These calculated values have been blurred a little, so none is exact.

Method: approximate HSE; property: pairing energy (neutral defects, energy released on pairing); structure: the In$_{\mathrm{Si}}$–C$_{\mathrm{Si}}$ pair in Si-I; value: about 0.88 eV.
Density functional theory with approximate HSE puts the pairing energy (neutral defects, energy released on pairing) for the V$_{\mathrm{Zn}}$–Sn$_{\mathrm{In}}$ pair in InGaZnO$_{4}$ (P2/m, alloy in an ordered configuration) (remark: Sn_In–v_Zn can rearrange into a lower defect; the host may rearrange around v_Zn(0)) at 2.41 eV.
We report the approximate HSE pairing energy (neutral defects, energy released on pairing) for Cl on O's site next to Si on Al's site in α-Al2O3 (R-3c) as about 3.49 eV.
With exchange and correlation described by approximate HSE, the pairing energy (neutral defects, energy released on pairing) for the O$_{\mathrm{C}}$–B$_{\mathrm{C}}$ pair in β-SiC is 2.7 eV.
Applied to the Ge$_{\mathrm{Si}}$–Ge$_{\mathrm{Si}}$ pair in c-Si, approximate HSE gives the pairing energy (neutral defects, energy released on pairing) as -0.16 eV.
Approximate HSE predicts the pairing energy (neutral defects, energy released on pairing) for the Ge$_{\mathrm{Si}}$–B$_{\mathrm{Si}}$ pair in 4H-SiC to be about -0.48 eV.
The pairing energy (neutral defects, energy released on pairing) for the Zn$_{\mathrm{Ga}}$–W$_{\mathrm{In}}$ pair in InGaZnO$_{4}$ (P2/m, alloy in an ordered configuration), according to approximate HSE, is about 3.3 eV.
Approximate HSE predicts the pairing energy (neutral defects, energy released on pairing) for In on Ga's site next to N on As's site in zinc-blende GaAs (F-43m) to be about 0.01 eV.
Question: For the V$_{\mathrm{Ga}}$–Si$_{\mathrm{Ga}}$ pair in zinc blende GaAs (F$\bar{4}$3m) (remark: v_Ga can rearrange into a lower defect), what is the pairing energy (neutral defects, energy released on pairing) in approximate HSE? Answer: 1.56 eV.
When La on Hf's site next to Mg on Hf's site in HfZrO4 (Pc, an ordered alloy) (remark: the host may rearrange around Mg_Hf(0)) is treated with approximate HSE, the pairing energy (neutral defects, energy released on pairing) is about 1.66 eV.
This section concerns the Hf$_{\mathrm{Al}}$–Ga$_{\mathrm{Al}}$ pair in theta-Al$_{2}$O$_{3}$, whose pairing energy (neutral defects, energy released on pairing) in approximate HSE is about 0.0 eV.
Next is a vacancy of O next to a vacancy of O in rhombohedral LaAlO3 (R-3c), where approximate HSE puts the pairing energy (neutral defects, energy released on pairing) at about 0.4 eV.
Approximate HSE predicts the pairing energy (neutral defects, energy released on pairing) for the V$_{\mathrm{O}}$–Ga$_{\mathrm{Sn}}$ pair in alpha-SnO (P4/nmm) to be 0.69 eV.
Q: What is the approximate HSE pairing energy (neutral defects, energy released on pairing) for the V$_{\mathrm{Sn}}$–Ga$_{\mathrm{Sn}}$ pair in α-SnO (P4/nmm)? A: about 1.1 eV.
We consider the H$_{\mathrm{i}}$–Ga$_{\mathrm{Hf}}$ pair in ordered Hf$_{0.5}$Zr$_{0.5}$O$_{2}$ (Pc, alloy in an ordered configuration), for which the approximate HSE pairing energy (neutral defects, energy released on pairing) is about 5.08 eV.
Method: approximate HSE; property: pairing energy (neutral defects, energy released on pairing); structure: Ca on Ga's site next to Li on Ga's site in β-Ga2O3 (C2/m); value: 1.39 eV.
If approximate HSE is used for the Sr$_{\mathrm{Zr}}$–La$_{\mathrm{Zr}}$ pair in monoclinic ZrO$_{2}$ (P2$_{1}$/c) (remark: the host may rearrange around La_Zr–Sr_Zr(0); the host may rearrange around Sr_Zr(0)), the resulting pairing energy (neutral defects, energy released on pairing) is about 0.6 eV.
